Surrogate-model predictions

hexagonal TaS<sub>2</sub> (0001)/cubic PbS (100) | ML-predicted r2SCAN+rVV10 (remark: this method failed a lab check: work of separation) | work of separation per unit area: 0.6 J m-2
cubic Li<sub>3</sub>Sb (100)/cubic RbCaF<sub>3</sub> (100) | ML-predicted r2SCAN+rVV10 | work of separation per unit area: 1.1 J m-2